Machine-learning estimates, not calculations

surrogate r2SCAN+rVV10 predicts that Pnma IrSi(101) on P63/mmc PtSn(10-10) has a work of separation of 2.2 J/m2. surrogate r2SCAN+rVV10 gives Pnma Co2Si(100) on Pm-3m Ca3BiN(110) (remark: this method failed a lab check: work of separation) a work of separation of 1.8 J/m2. surrogate r2SCAN+rVV10 predicts that cubic TmAu(111) on a trigonal germanium dioxide (101̄0) substrate (remark: this method failed a lab check: work of separation) has a work of separation of 3.8 J/m2. surrogate r2SCAN+rVV10 predicts that Fm-3m TaN(100) on Pnnm OsAs2(101) (remark: this method failed a lab check: work of separation) has a work of separation of 3 J/m2. surrogate r2SCAN+rVV10 predicts that tetragonal Ta₃B₂(111) on a tetragonal cadmium silicon arsenide (110) substrate (remark: this method failed a lab check: work of separation) has a work of separation of 2.8 J/m2. surrogate r2SCAN+rVV10 predicts that P-3m1 Pr2O2S(0001) on Pnma SrY2O4(100) has a work of separation of 0.8 J/m2. surrogate r2SCAN+rVV10 predicts that orthorhombic CaTi₂O₄(021) on a tetragonal tantalum arsenide (103) substrate has a work of separation of 2.4 J/m2. surrogate r2SCAN+rVV10 gives P4/mmm PdHg(101) on P63/m Si3N4(11-20) (remark: this method failed a lab check: work of separation) a work of separation of 1.4 J/m2. surrogate r2SCAN+rVV10 gives cubic dititanium carbide (110) on a cubic LuPd(100) substrate a work of separation of 3.5 J/m2. surrogate r2SCAN+rVV10 gives tungsten(111) [Pm3̄n] on a hexagonal technetium(0001) substrate a work of separation of 6.1 J/m2. surrogate r2SCAN+rVV10 gives rhombohedral indium fluoride (011̄2) on a tetragonal magnesium silicon arsenide (100) substrate a work of separation of 1.6 J/m2. surrogate r2SCAN+rVV10 predicts that hexagonal Pt₂Si₃(0001) on an orthorhombic Ti₉Se₂(100) substrate has a work of separation of 3.8 J/m2.